Ru2Zn2Sb [P4/mbm]
functional: ML-r2SCAN meta-GGA
predicted band gap Eg: 0.00 eV